ML-r2SCAN+rVV10 with HSE06 band edges gives the SrF2(110)/BiFeO3(11-20) interface an Ev(SrF2) - Ev(BiFeO3) of -3.07 eV.

ML-r2SCAN+rVV10 with HSE06 band edges predicts that the SrV2O6(100)/HfO2(010) (Pbca) interface, lattice match 2 has an Ev(SrV2O6) - Ev(HfO2) of -1.84 eV.

ML-r2SCAN+rVV10 with HSE06 band edges predicts that the CaF2(111)/CuInS2(101) interface has an Ev(CaF2) - Ev(CuInS2) of -4.67 eV.

ML-r2SCAN+rVV10 with HSE06 band edges predicts that the LaCuOSe(102)/Mg2NF(001) interface has an Ev(LaCuOSe) - Ev(Mg2NF) of 0.91 eV.

ML-r2SCAN+rVV10 with HSE06 band edges gives the PbS(110)/LaInO3(100) interface an Ev(PbS) - Ev(LaInO3) of 2.41 eV.

ML-r2SCAN+rVV10 with HSE06 band edges gives Pm-3m Na3OCl(110) on Fm-3m KCl(100) an Ev(Na3OCl) - Ev(KCl) of 2.70 eV.

ML-r2SCAN+rVV10 with HSE06 band edges gives the Sr3P2O8(0001)/GaAs(111)B interface an Ev(Sr3P2O8) - Ev(GaAs) of -3.23 eV.

ML-r2SCAN+rVV10 with HSE06 band edges gives the Ta3N5(110)/cubic ZnS(110) interface an Ev(Ta3N5) - Ev(ZnS) of -0.14 eV.

ML-r2SCAN+rVV10 with HSE06 band edges gives the Ar(100)/ScNbO4(110) interface, lattice match 4 an Ev(Ar) - Ev(ScNbO4) of -3.14 eV.

ML-r2SCAN+rVV10 with HSE06 band edges gives the CuScS2(11-20)/cubic ZnS(110) interface an Ev(CuScS2) - Ev(ZnS) of 1.12 eV.

ML-r2SCAN+rVV10 with HSE06 band edges predicts that Pbca ZnSb(001) on Pnma CuSbS2(001) has an Ev(ZnSb) - Ev(CuSbS2) of 0.98 eV.

ML-r2SCAN+rVV10 with HSE06 band edges gives the SnO2(110)/PbSe(100) interface, lattice match 2 an Ev(SnO2) - Ev(PbSe) of -3.26 eV.

ML-r2SCAN+rVV10 with HSE06 band edges gives the hexagonal CdS(10-10)/CuGaSe2(101) interface an Ev(CdS) - Ev(CuGaSe2) of -1.04 eV.

ML-r2SCAN+rVV10 with HSE06 band edges predicts that P63/mmc Na3As(10-11) on Pnma YCrO3(110) has an Ev(Na3As) - Ev(YCrO3) of 1.98 eV.

ML-r2SCAN+rVV10 with HSE06 band edges predicts that the ZrS2(0001)/ilmenite-type CaSnO3(0001) interface has an Ev(ZrS2) - Ev(CaSnO3) of -0.41 eV.

ML-r2SCAN+rVV10 with HSE06 band edges gives Immm Li2PdO2(001) on Fm-3m PbS(110), fit 3 an Ev(Li2PdO2) - Ev(PbS) of -1.01 eV.

ML-r2SCAN+rVV10 with HSE06 band edges gives Fm-3m BaTe(100) on Cmc21 Al4CO4(110) an Ev(BaTe) - Ev(Al4CO4) of 1.89 eV.

ML-r2SCAN+rVV10 with HSE06 band edges gives the SrBiO3(011)/MgSiAs2(100) interface an Ev(SrBiO3) - Ev(MgSiAs2) of -0.42 eV.

ML-r2SCAN+rVV10 with HSE06 band edges predicts that the hexagonal BN(0001)/Nb2O5(100) interface has an Ev(BN) - Ev(Nb2O5) of 2.16 eV.

ML-r2SCAN+rVV10 with HSE06 band edges predicts that the RbTbS2(10-11)/AlInP2(112) [zincblende (110)] interface, lattice match 2 (remark: 4f levels left out) has an Ev(RbTbS2) - Ev(AlInP2) of -0.73 eV.

ML-r2SCAN+rVV10 with HSE06 band edges predicts that Fm-3m MgO(100) on Fm-3m SrCl2(111) has an Ev(MgO) - Ev(SrCl2) of 1.91 eV.

ML-r2SCAN+rVV10 with HSE06 band edges gives the CdSnP2(110)/BiOF(001) interface an Ev(CdSnP2) - Ev(BiOF) of 2.82 eV.

ML-r2SCAN+rVV10 with HSE06 band edges predicts that the InAs(111)A/hexagonal CdSe(10-10) interface has an Ev(InAs) - Ev(CdSe) of 0.94 eV.

ML-r2SCAN+rVV10 with HSE06 band edges predicts that the BaSiO3(001)/GaAs(100) interface has an Ev(BaSiO3) - Ev(GaAs) of -3.79 eV.

ML-r2SCAN+rVV10 with HSE06 band edges predicts that the HfSiO4(100)/Si(100) interface, lattice match 3 has an Ev(HfSiO4) - Ev(Si) of -4.80 eV.

ML-r2SCAN+rVV10 with HSE06 band edges gives the CuGaO2(01-12)/SnO(001) interface an Ev(CuGaO2) - Ev(SnO) of -0.89 eV.

ML-r2SCAN+rVV10 with HSE06 band edges gives P-3m1 CaMg2As2(0001) on R3m BaTiO3(11-20) an Ev(CaMg2As2) - Ev(BaTiO3) of 3.38 eV.

ML-r2SCAN+rVV10 with HSE06 band edges predicts that the hexagonal CdS(10-10)/AlP(110) interface, lattice match 2 has an Ev(CdS) - Ev(AlP) of -0.41 eV.

ML-r2SCAN+rVV10 with HSE06 band edges predicts that the ZrGeTe4(010)/InGaN2(010) [wurtzite (10-10)] interface has an Ev(ZrGeTe4) - Ev(InGaN2) of 1.24 eV.

ML-r2SCAN+rVV10 with HSE06 band edges predicts that the BaSb2O6(10-11)/AgAlS2(110) interface, lattice match 2 has an Ev(BaSb2O6) - Ev(AgAlS2) of -2.55 eV.

ML-r2SCAN+rVV10 with HSE06 band edges gives the ScTaO4(010)/GaAs(111)B interface, lattice match 2 an Ev(ScTaO4) - Ev(GaAs) of -3.85 eV.

ML-r2SCAN+rVV10 with HSE06 band edges predicts that Pnma NaMgF3(010) on P3121 GeO2(10-11), fit 2 has an Ev(NaMgF3) - Ev(GeO2) of -0.68 eV.